Predictions of a model fitted to DFT for materials that may not exist:

Task: estimate the ML-r2SCAN result for AlMg3Zn (No. 2).
Answer: transverse sound velocity 2.67 km/s

Task: estimate the ML-r2SCAN result for ZnPt4Sr2Si3 (No. 115).
Answer: transverse sound velocity 1.73 km/s

Task: estimate the ML-r2SCAN+rVV10 result for PtPdY2Ge2 (No. 156).
Answer: transverse sound velocity 2.30 km/s

Task: estimate the ML-r2SCAN result for ZnPd5Zr6 (No. 2).
Answer: transverse sound velocity 1.97 km/s

Q: What does ML-r2SCAN give for Sc2Ge2O7 (No. 12)?
A: The transverse sound velocity is 3.78 km/s.

Task: estimate the ML-r2SCAN result for MnRuZn2 (I4/mmm).
Answer: transverse sound velocity 2.65 km/s

Q: What does ML-r2SCAN give for Al5Ni6Mg (No. 71)?
A: The transverse sound velocity is 3.60 km/s.

Q: What does ML-r2SCAN give for Cu3Ni4W (No. 12)?
A: The transverse sound velocity is 2.71 km/s.